| compound | space group | method | estimated bandgap energy [eV] |
|---|---|---|---|
| gadolinium oxyorthosilicate | C2/c, no. 15 | ML-HSE06 hybrid DFT | 6.3 |
| Cu3Ni3Pb2Se4 | R-3m | ML-HSE06 hybrid DFT | 0.0 |
| Mg3ZrCd4 | P4/mmm | ML-HSE06 hybrid DFT | 0.0 |
| Sr3Ni3Ge2Te5O5 | Pc | ML-HSE06 hybrid DFT | 1.0 |
| Ba2NiN2 | I4/mmm | ML-HSE06 hybrid DFT | 1.8 |
| RaYAgTeSe2 | Cmcm, no. 63 | ML-HSE06 hybrid DFT | 1.7 |
| CaBeAl4Ge2N8 | P1, no. 1 | ML-GW (G0W0 from r2SCAN) | 5.3 |
| C16H15N3O | P-1, no. 2 | ML-HSE06 hybrid DFT | 3.5 |